Values estimated by a neural network for possibly hypothetical materials (not calculations).

With ML-r2SCAN+rVV10, we obtain for orthorhombic Ag2 Ga1 Sc1 Te4 (I222, #23) (temperature: 300) an average LTC at 300 K excluding isotope scattering, from r2SCAN Boltzmann transport calculations of 0.41 W/(m K).